Surrogate-model predictions for known or invented materials (not simulated directly).

Cs6LiTl5Sn7(11-1) surface (#1) by ML-r2SCAN -> surface energy 0.2 J/m2
Ca5FeO6(101) surface (#12), from the bulk band edges by ML-r2SCAN+U -> ionization energy 3.4 eV
Sr5Ti2N6 (#15), N self-interstitial (N_i) by ML-HSE06 (remark: further charges may be stable) -> transition level above valence band (+1/0) 0.7 eV
AgCuSn (#216) by ML-PBEsol -> bulk modulus 95 GPa